## Co$_{6}$Ge$_{2}$Sn (P-62m)
ML-r2SCAN results
unscreened intraband plasma energy: 2.86 eV

## Hg$_{7}$O$_{3}$Cl$_{2}$ (Pbcm)
ML-r²SCAN + SOC results
SOC-induced spin-splitting parameter α (conduction band): 0.0000 eV Å

## Cr$_{3}$PdO$_{6}$ (R3)
ML-r²SCAN+U results
κ$_{min}$: 1.88 W/(m·K)

## Al$_{2}$V$_{3}$NiPtO$_{9}$ (Fddd)
ML-r²SCAN+U results
maximum phonon wavenumber: 779 cm^-1

## Ni$_{3}$BeON$_{2}$ (P4/mmm)
ML-r2SCAN results
density: 6.13 g/cm3

## Ba$_{2}$Mg$_{3}$In$_{4}$N (P-4m2)
ML-r2SCAN results
bulk modulus divided by modulus of rigidity: 1.83

## TlFeCl$_{4}$ (P2$_{1}$2$_{1}$2$_{1}$)
ML-r²SCAN+U+rVV10 results
magnon bandwidth: 2.20 meV

## Cu2MnScSe4 (I-42m)
ML-r2SCAN results
highest plasma frequency ω$_{p}$ in any direction: 1.93 eV

## cubic ZnS(110) on top of CsN$_{3}$(100)
ML-r²SCAN+rVV10 results
shortest film–substrate distance: 2.08 Å

## RbSb$_{2}$F$_{7}$ (P2$_{1}$/c)
ML-r²SCAN+rVV10 shifted to the HSE06 gap results
direct optical absorption coefficient α at λ = 589 nm: 0.0 per μm

## Ca3CdBr8 (R-3m)
ML-r²SCAN+rVV10 results
in-plane (ab) hole effective mass: 2.58 m0

## Y$_{6}$Al$_{2}$Cr$_{3}$Rh$_{3}$ (Pm)
ML-r2SCAN results
DOS at the Fermi level: 0.595 per eV per atom

## Ca2GeO4 (Fddd)
ML-r²SCAN shifted to the HSE06 gap results
index of refraction at 589 nm: 1.77

## Ba$_{2}$LaMn$_{3}$O$_{7}$ (Pmmm)
ML-r2SCAN results
μ$_{0M}$: 0.001 T

## CuAg$_{2}$Ga$_{4}$ (C2/m)
ML-r2SCAN results
Im ε$_{inter}$ at ħω = 0.75 eV: 69

## VGa12SnPd10 (P21/m)
ML-r2SCAN results
SOC-corrected cohesive energy: 3.95 eV per atom

## Ba$_{2}$Cu$_{5}$Nb$_{4}$ (C2/m)
ML-r2SCAN results
reflectance at a wavelength of 550 nm: 52.6 %

## TeS2 (P21)
ML-r²SCAN+rVV10 and r²SCAN results
Fröhlich polaron coupling constant for holes: 0.64

## Sc2RhPd (P4/mmm)
ML-r2SCAN results
Debye temperature (Θ$_{D}$): 315 K

## FeSn$_{2}$K$_{6}$ (P2$_{1}$/c)
ML-r²SCAN+U results
asymptotic Curie temperature: -34 K

## PbAuO$_{2}$ (Immm), at 300 K
ML-r2SCAN results
coherences' conductivity κ$_{C}$ as a percentage of total lattice thermal conductivity: 3.8

## LaGe (Cmcm)
ML-r2SCAN results
reflectance at a wavelength of 633 nm: 44.9 %

## Eu$_{2}$ScSbO$_{7}$ (Imma)
ML-r2SCAN results
m$_{e}$* along c: 7.5 m0

## Rh(001)/LaGaO$_{3}$(120)
ML-r²SCAN+rVV10 results
remark: this method failed a lab check
W$_{ad}$ (capped at 2γ_metal): 1.79 J m-2

## Fm-3m KF(100) on P21/c La2Si2O7(011)
ML-r²SCAN+rVV10 with HSE06 band edges results
conduction-band offset (film minus the substrate): -0.91 eV

## LaCdGe$_{2}$Bi$_{2}$ (P3)
ML-r²SCAN+rVV10 results
Debye velocity: 1.72 km/s

## Hf2ZrAl (P4mm)
ML-r2SCAN results
estimated E$_{gap}$ with SO coupling: 0.00 eV

## La7Ni3 (P63mc)
ML-r2SCAN results
maximum phonon wavenumber: 141 cm^-1

## BiGaO$_{3}$ (R3m)
ML-HSE06 results
refraction index: 2.22

## Cu2Zn2YLaAs4 (P-1, No. 2), arsenic self-interstitial, in the growth limit that most favours this defect
ML-r²SCAN+rVV10 with HSE06 band edges results
remark: further charges may be stable
formation energy in the +2 charge state with the Fermi level at the valence band maximum: 2.72 eV

## Mg$_{2}$ScGaO$_{5}$ (Ama2)
ML-r²SCAN shifted to the HSE06 gap results
birefringence at 589 nm: 0.030

## BaVNi (Pmma)
ML-r2SCAN results
elastic constant C$_{11}$: 77 GPa